Calculated results with some random noise added

approximate hybrid DFT (HSE06) run on HfO₂ [Pca2₁], complex formed by O-site C and Hf-site Si (remark: the host may rearrange around C_O–Si_Hf(+6); C_O–Si_Hf(+6) may not be converged) finished: transition level above valence band (+6/+4) = 1.54 eV